* V₂₀Fe₃Co₃ReW (space group #35): ML-r²SCAN estimated electronic band gap 0.00 eV